Estimates, from a fitted model

ML-estimated energy gap [eV]
RhSbV, 0.27
Gd<sub>0.93</sub>Eu<sub>0.07</sub>H<sub>3</sub>O<sub>3</sub>, 5.64
Hg<sub>3</sub>Ir<sub>4</sub>MnS<sub>12</sub>, 1.04
Ba<sub>2</sub>MoO<sub>5</sub>, 3.48
Ga1.07As0.93Te0.3, 1.15
CaNb<sub>4</sub>O<sub>11</sub>, 3.71
Ge0.3Sn0.7H4, 5.60
Br<sub>6</sub>Cl<sub>6</sub>O<sub>20</sub>Sn, 3.60
In<sub>0.32</sub>TePb<sub>0.68</sub>, 0.34
SrLaKSe3, 3.13
Ca<sub>0.6</sub>Sn<sub>0.4</sub>S, 1.91
Cr<sub>2</sub>S<sub>4</sub>V, 0.88
TiTl0.8K0.2Se2, 0.39
Ce<sub>3</sub>Ir<sub>3</sub>Sb<sub>4</sub>, 0.17
In<sub>2</sub>NiO<sub>4</sub>, 2.60
Sm4InSbS9, 2.05
CsCd4Ga5Se12, 2.28
MgO<sub>8</sub>Sr<sub>2</sub>Ta<sub>2</sub>, 4.40
O<sub>4</sub>PSr<sub>3</sub>, 3.66
CoAl<sub>2</sub>Cr<sub>2.97</sub>Sc<sub>0.03</sub>S<sub>8</sub>, 0.85
Ba<sub>2</sub>Cu<sub>2</sub>O<sub>2</sub>S<sub>2</sub>Zn (I4/mmm, #139), 2.57
AlKO<sub>8</sub>W<sub>2</sub>, 4.80
Li<sub>2</sub>O<sub>13</sub>Te<sub>6</sub>, 3.66
AsRbS5Si, 2.63
CdS<sub>0.2</sub>O<sub>0.8</sub>, 1.94
Fe<sub>1.75</sub>Co<sub>0.25</sub>Te<sub>3</sub>O<sub>8</sub> (C2/c, #15), 2.76
Pr0.1Gd0.9B3O6, 6.76
rubidium hexabromoplatinate (Fm-3m, #225), 1.81
Rb<sub>3</sub>Se<sub>11</sub>Ta<sub>2</sub>V, 1.13
Na<sub>2</sub>O<sub>18</sub>SeTa<sub>6</sub>, 3.89
F<sub>3</sub>O<sub>4</sub>Rb<sub>2</sub>SV, 2.41
Dy<sub>2.4</sub>Y<sub>1.6</sub>Te<sub>3</sub>S<sub>4</sub> (C2/m, #12), 1.39